## Lu3GaC (lutetium gallium carbide) in Cmcm
ML-r2SCAN results
resistivity at 300 K: 71 μΩ cm

## Ra3Ga2O6 (radium gallium oxide) in R-3
ML-r2SCAN results
electronic permittivity by r2SCAN: 3.62

## Al0.125Ga0.875As/In0.6875Ga0.3125As0.5P0.5 on InP(001)
ML-HSE06 + SOC results
remark: this method failed a lab check
hole barrier from the first layer into the second: 0.28 eV

## LaNdAg6Te6 (lanthanum neodymium silver telluride) in P-6
ML-HSE06 results
remark: 4f levels left out
predicted band gap: 1.30 eV

## V6IrI10 in P-1, (001) surface, from the bulk band edges
ML-HSE06 results
ionization potential: 5.56 eV

## monoclinic ZnAs2(100) covered by λ-NdBO3(101)
ML-r²SCAN+rVV10 results
remark: this method failed a lab check
work of separation: 0.68 J/m²

## 6H-perovskite Ir2ScBa3O9
ML-r2SCAN results
plasma frequency: 0.83 eV

## ThFe3Al2 in Cmmm, (021) surface
ML-RPBE results
adsorption energy of O by RPBE: -2.09 eV

## Li2HfN2 (lithium hafnium nitride) in P-3m1, neutral N vacancy (VN), N-rich
ML-r2SCAN results
formation energy: 4.68 eV

## a-Al0.7Ge0.3O1.65 on top of GaN
ML-r²SCAN with hybrid band edges results
remark: a learned potential made the glass; this method failed a lab check
electron barrier: 2.01 eV

## CoAl(110)/ZnO(10−10)
ML-r²SCAN+rVV10 with HSE06 band edges results
electron barrier: -0.05 eV

## ZnAl2SN4 in Pmn21
ML-HSE06 results
predicted band gap: 4.66 eV

## BaYAuSe3 in Cmcm
ML-r²SCAN+rVV10 results
hole mass: 0.59 m_e

## GeSe2 in P21/c, I on Se's site
ML-r²SCAN+rVV10 with HSE06 band edges results
remark: further charges may be stable
transition level above valence band (0/-1): 1.52 eV

## a-Mg0.8Si0.2O1.2 on top of 4H-SiC
ML-r²SCAN with hybrid band edges results
remark: a learned potential made the glass; this method failed a lab check
electron barrier: 0.67 eV

## F-43m BeS(110) on P21/c ZnAs2(100)
ML-r²SCAN+rVV10 results
remark: this method failed a lab check
work of separation: 0.32 J/m²

## Rh2Si (rhodium silicide) in I4/mcm, (102) face
ML-BEEF-vdW, on RPBE's structures results
adsorption energy of H by BEEF-vdW: -0.42 eV

## Hf4CuC3Bi in P21/m
ML-r2SCAN results
bulk modulus: 139 GPa

## NiSi2(110)/MoTe2 monolayer junction
ML-r²SCAN+rVV10 with HSE06 band edges results
remark: this method failed a lab check
electron barrier: 0.81 eV

## InAs–In0.1875Al0.75Ga0.0625As0.125Sb0.875 heterointerface, (001) orientation, at the in-plane lattice constant of GaSb
ML-HSE06 + SOC results
remark: this method failed a lab check
electron barrier from the first layer into the second: 1.41 eV

## gallium(III) antimonide(11-22) surface in P63/mmc
ML-r²SCAN+rVV10 results
surface energy: 0.52 J/m²

## Sr2Zr6C7 (strontium zirconium carbide) in Fm-3m
ML-r2SCAN results
shear modulus: 107 GPa

## a-Si0.6Zr0.4O2 on top of Ge
ML-r²SCAN with hybrid band edges results
remark: a learned potential made the glass; this method failed a lab check
electron barrier: 3.37 eV

## Bi3SbTe6 in R-3m
ML-HSE06 results
predicted band gap: 0.68 eV

## C16H10Br2O3 in P-1
ML-r²SCAN+rVV10 results
hole mass: 7.4 m_e

## AlAsSb (Sb fraction 0.1875)–In0.375Ga0.625As0.25P0.75 heterointerface, (001) orientation, at the in-plane lattice constant of InAs0.9375Sb0.0625
ML-HSE06 + SOC results
remark: this method failed a lab check
hole barrier from the first layer into the second: -0.13 eV

## KNaCu6S4 in Cm, (111) surface
ML-r²SCAN+rVV10 results
surface energy: 0.51 J/m²

## BaTe4O9 in C2/c
ML-r2SCAN results
bulk modulus: 33.7 GPa

## AgBi2As (silver bismuth arsenide) in P4mm
ML-r2SCAN results
predicted band gap: 0.00 eV

## glassy Al0.83Ba0.11B0.06OxNy (N/(N+O) = 0.79)
ML-r²SCAN+rVV10 results
remark: a learned potential made the glass
Young's modulus: 167 GPa

## LaYPd4Ga2 intermetallic in P-6m2
ML-r2SCAN results
plasma frequency: 4.95 eV

## iridium in Fm-3m, Al as a dilute alloying solute
ML-r2SCAN results
heat of solution from its element: -1.69 eV